These calculated values have been blurred a little, so none is exact.

The approximate r2SCAN functional places the binding energy (positive if they attract) (Hf_Al(0) + H_i(-1) → Hf_Al–H_i(-1)) for the (H_i + Hf_Al) complex in aluminium nitride at 0.63 eV.
The approximate r2SCAN number for the binding energy (positive if they attract) (B_Mg(+1) + Ti_Mg(+1) → B_Mg–Ti_Mg(+2)) of B on Mg's site next to Ti on Mg's site in MgO (Fm-3m) (remark: B_Mg–Ti_Mg can rearrange into a lower defect) is -0.07 eV.
Note that the approximate PBE0 binding energy (positive if they attract) (v_O(0) + H_i(-1) → v_O–H_i(-1)) for the (H_i + V_O) complex in monoclinic hafnium(IV) oxide is 0.78 eV.
As for As on N's site next to P on N's site in wurtzite GaN (P63mc), the binding energy (positive if they attract) (As_N(+1) + P_N(0) → As_N–P_N(+1)) with approximate HSE06 comes out at 0.44 eV.
For the (Sc_Si + Cl_C) complex in 4H-carborundum (P6_3mc), the approximate r2SCAN binding energy (positive if they attract) (Cl_C(+3) + Sc_Si(-1) → Cl_C–Sc_Si(+2)) is 2.57 eV.
The approximate HSE06 data give the binding energy (positive if they attract) (Nb_Hf(0) + Si_Hf(0) → Nb_Hf–Si_Hf(0)) for Nb on Hf's site next to Si on Hf's site in monoclinic HfO2 (P21/c) as 0.26 eV.
